the β-Al0.25In0.25Ga1.5O3/β-(AlxGa1−x)2O3 (x = 0.375) heterojunction, coherently strained to (010)-oriented β-In0.25Ga1.75O3 was studied in an ML model of a dielectric-dependent hybrid + SOC (remark: this method failed a lab check), where its valence-band offset (β-Al0.25In0.25Ga1.5O3 minus β-Al0.75Ga1.25O3) equals 0.0 eV.

the β-(AlxGa1−x)2O3 (x = 0.625)/β-Al1.5In0.25Ga0.25O3 heterojunction, coherently strained to (010)-oriented β-Al1.25In0.25Ga0.5O3 was studied in an ML model of a dielectric-dependent hybrid + SOC (remark: this method failed a lab check), where its valence-band offset (β-Al1.25Ga0.75O3 minus β-Al1.5In0.25Ga0.25O3) equals 0.1 eV.

Within an ML model of a dielectric-dependent hybrid + SOC, the LaAlxLu1−xO3 (x = 0.5)/lanthanum scandate heterojunction, coherently strained to (001)-oriented PbSnO3 (remark: this method failed a lab check) is found to have a valence-band offset (LaAl0.5Lu0.5O3 minus LaScO3) of 0.2 eV.

Within an ML model of a dielectric-dependent hybrid + SOC, β-Al1.25Ga0.75O3/β-Al1.5In0.25Ga0.25O3 on β-Ga2O3(−201) (remark: this method failed a lab check) is found to have a valence-band offset (β-Al1.25Ga0.75O3 minus β-Al1.5In0.25Ga0.25O3) of -0.1 eV.

the strontium titanate/lead metastannate heterojunction, coherently strained to (001)-oriented GdScO3 was studied in an ML model of a dielectric-dependent hybrid + SOC (remark: this method failed a lab check), where its valence-band offset (SrTiO3 minus PbSnO3) equals -0.3 eV.

the BaxCa1−xHfO3 (x = 0.5)/BaxSr1−xHfO3 (x = 0.5) heterojunction, coherently strained to (001)-oriented SrZr0.75Ti0.25O3 was studied in an ML model of a dielectric-dependent hybrid + SOC (remark: this method failed a lab check), where its valence-band offset (Ba0.5Ca0.5HfO3 minus Ba0.5Sr0.5HfO3) equals 0.0 eV.

the PbZrxSn1−xO3 (x = 0.75)/SrHfxTi1−xO3 (x = 0.75) heterojunction, coherently strained to (001)-oriented LaYO3 was studied in an ML model of a dielectric-dependent hybrid + SOC (remark: this method failed a lab check), where its valence-band offset (PbZr0.75Sn0.25O3 minus SrHf0.75Ti0.25O3) equals 0.7 eV.

Within an ML model of a dielectric-dependent hybrid + SOC, the BaxPb1−xTiO3 (x = 0.5)/CaHfxSn1−xO3 (x = 0.25) heterojunction, coherently strained to (001)-oriented CaSnO3 (remark: this method failed a lab check) is found to have a valence-band offset (Ba0.5Pb0.5TiO3 minus CaHf0.25Sn0.75O3) of 1.7 eV.

Within an ML model of a dielectric-dependent hybrid + SOC, SrSnO3/SrSn0.5Ti0.5O3 on LaScO3(001) (remark: this method failed a lab check) is found to have a valence-band offset (SrSnO3 minus SrSn0.5Ti0.5O3) of -0.4 eV.

Within an ML model of a dielectric-dependent hybrid + SOC, the lead hafnate/SrxPb1−xZrO3 (x = 0.5) heterojunction, coherently strained to (001)-oriented LaYO3 (remark: this method failed a lab check) is found to have a valence-band offset (PbHfO3 minus Sr0.5Pb0.5ZrO3) of 0.0 eV.

the PbHfxSn1−xO3 (x = 0.75)/LaAlxY1−xO3 (x = 0.5) heterojunction, coherently strained to (001)-oriented CaTiO3 was studied in an ML model of a dielectric-dependent hybrid + SOC (remark: this method failed a lab check), where its valence-band offset (PbHf0.75Sn0.25O3 minus LaAl0.5Y0.5O3) equals 0.9 eV.

Within an ML model of a dielectric-dependent hybrid + SOC, K0.5Na0.5TaO3/SrZr0.75Hf0.25O3 on Ba0.5Ca0.5Hf0.75Ge0.25O3(001) (remark: this method failed a lab check) is found to have a valence-band offset (K0.5Na0.5TaO3 minus SrZr0.75Hf0.25O3) of 0.4 eV.

Within an ML model of a dielectric-dependent hybrid + SOC, the β-(AlxGa1−x)2O3 (x = 0.625)/β-Al1.25In0.5Ga0.25O3 heterojunction, coherently strained to (010)-oriented β-Al0.75Ga1.25O3 (remark: this method failed a lab check) is found to have a valence-band offset (β-Al1.25Ga0.75O3 minus β-Al1.25In0.5Ga0.25O3) of 0.0 eV.

the β-(InxGa1−x)2O3 (x = 0.125)/β-AlInxGa1−xO3 (x = 0.25) heterojunction, coherently strained to (−201)-oriented β-Ga2O3 was studied in an ML model of a dielectric-dependent hybrid + SOC (remark: this method failed a lab check), where its valence-band offset (β-In0.25Ga1.75O3 minus β-AlIn0.25Ga0.75O3) equals 0.2 eV.

β-AlGaO3/β-Al0.75In0.5Ga0.75O3 on β-Al0.5Ga1.5O3(010) was studied in an ML model of a dielectric-dependent hybrid + SOC (remark: this method failed a lab check), where its valence-band offset (β-AlGaO3 minus β-Al0.75In0.5Ga0.75O3) equals -0.1 eV.

Within an ML model of a dielectric-dependent hybrid + SOC, the lanthanum gallate/SrSnxTi1−xO3 (x = 0.5) heterojunction, coherently strained to (001)-oriented PbTiO3 (remark: this method failed a lab check) is found to have a valence-band offset (LaGaO3 minus SrSn0.5Ti0.5O3) of 0.3 eV.

the BiAlxY1−xO3 (x = 0.25)/sodium antimonate heterojunction, coherently strained to (001)-oriented SrTiO3 was studied in an ML model of a dielectric-dependent hybrid + SOC (remark: this method failed a lab check), where its valence-band offset (BiAl0.25Y0.75O3 minus NaSbO3) equals 1.9 eV.

the β-Al0.25In0.5Ga1.25O3/β-AlxIn1−xGaO3 (x = 0.5) heterojunction, coherently strained to (001)-oriented β-Ga2O3 was studied in an ML model of a dielectric-dependent hybrid + SOC (remark: this method failed a lab check), where its valence-band offset (β-Al0.25In0.5Ga1.25O3 minus β-Al0.5In0.5GaO3) equals 0.0 eV.

the YGaO3/barium stannate heterojunction, coherently strained to (001)-oriented Sr0.5Pb0.5Zr0.25Ti0.75O3 was studied in an ML model of a dielectric-dependent hybrid + SOC (remark: this method failed a lab check), where its valence-band offset (YGaO3 minus BaSnO3) equals 0.6 eV.

the β-Al1.25In0.5Ga0.25O3/β-(AlxGa1−x)2O3 (x = 0.375) heterojunction, coherently strained to (010)-oriented β-Al1.5In0.25Ga0.25O3 was studied in an ML model of a dielectric-dependent hybrid + SOC (remark: this method failed a lab check), where its valence-band offset (β-Al1.25In0.5Ga0.25O3 minus β-Al0.75Ga1.25O3) equals -0.1 eV.

the β-YGaO3/β-(AlxGa1−x)2O3 (x = 0.125) heterojunction, coherently strained to (−201)-oriented β-Al0.25In0.25Ga1.5O3 was studied in an ML model of a dielectric-dependent hybrid + SOC (remark: this method failed a lab check), where its valence-band offset (β-YGaO3 minus β-Al0.25Ga1.75O3) equals 0.0 eV.

the SrxCa1−xSnO3 (x = 0.5)/LaAlxSc1−xO3 (x = 0.5) heterojunction, coherently strained to (001)-oriented AgNbO3 was studied in an ML model of a dielectric-dependent hybrid + SOC (remark: this method failed a lab check), where its valence-band offset (Sr0.5Ca0.5SnO3 minus LaAl0.5Sc0.5O3) equals -0.8 eV.

the LaxBi1−xScO3 (x = 0.5)/KNbxSb1−xO3 (x = 0.75) heterojunction, coherently strained to (001)-oriented SrZrO3 was studied in an ML model of a dielectric-dependent hybrid + SOC (remark: this method failed a lab check), where its valence-band offset (La0.5Bi0.5ScO3 minus KNb0.75Sb0.25O3) equals 0.6 eV.

Within an ML model of a dielectric-dependent hybrid + SOC, the lanthanum gallate/strontium zirconate heterojunction, coherently strained to (001)-oriented CaSnO3 (remark: this method failed a lab check) is found to have a valence-band offset (LaGaO3 minus SrZrO3) of 0.4 eV.

the β-(AlxGa1−x)2O3 (x = 0.25)/β-(AlxGa1−x)2O3 (x = 0.625) heterojunction, coherently strained to (−201)-oriented β-AlIn0.25Ga0.75O3 was studied in an ML model of a dielectric-dependent hybrid + SOC (remark: this method failed a lab check), where its valence-band offset (β-Al0.5Ga1.5O3 minus β-Al1.25Ga0.75O3) equals 0.3 eV.

Within an ML model of a dielectric-dependent hybrid + SOC, LaScO3/Ba0.5Ca0.5HfO3 on LaScO3(001) (remark: this method failed a lab check) is found to have a valence-band offset (LaScO3 minus Ba0.5Ca0.5HfO3) of 0.6 eV.

La0.5Y0.5InO3/KTaO3 on LaAl0.75Y0.25O3(001) was studied in an ML model of a dielectric-dependent hybrid + SOC (remark: this method failed a lab check), where its valence-band offset (La0.5Y0.5InO3 minus KTaO3) equals 0.4 eV.

the SrZrxTi1−xO3 (x = 0.5)/potassium metaantimonate heterojunction, coherently strained to (001)-oriented KTaO3 was studied in an ML model of a dielectric-dependent hybrid + SOC (remark: this method failed a lab check), where its valence-band offset (SrZr0.5Ti0.5O3 minus KSbO3) equals 0.2 eV.

the potassium tantalate/BaxSr1−xTiO3 (x = 0.5) heterojunction, coherently strained to (001)-oriented Sr0.5Pb0.5HfO3 was studied in an ML model of a dielectric-dependent hybrid + SOC (remark: this method failed a lab check), where its valence-band offset (KTaO3 minus Ba0.5Sr0.5TiO3) equals -0.3 eV.

the β-Al1.5In0.25Ga0.25O3/β-Al0.5In0.25Ga1.25O3 heterojunction, coherently strained to (010)-oriented β-Al0.25In0.25Ga1.5O3 was studied in an ML model of a dielectric-dependent hybrid + SOC (remark: this method failed a lab check), where its valence-band offset (β-Al1.5In0.25Ga0.25O3 minus β-Al0.5In0.25Ga1.25O3) equals -0.3 eV.

Within an ML model of a dielectric-dependent hybrid + SOC, the KTaxNb1−xO3 (x = 0.25)/Sr0.5Ca0.5Zr0.5Ti0.5O3 heterojunction, coherently strained to (001)-oriented SrTiO3 (remark: this method failed a lab check) is found to have a valence-band offset (KTa0.25Nb0.75O3 minus Sr0.5Ca0.5Zr0.5Ti0.5O3) of 0.1 eV.

LaGaO3/YInO3 on KTaO3(001) was studied in an ML model of a dielectric-dependent hybrid + SOC (remark: this method failed a lab check), where its valence-band offset (LaGaO3 minus YInO3) equals -0.1 eV.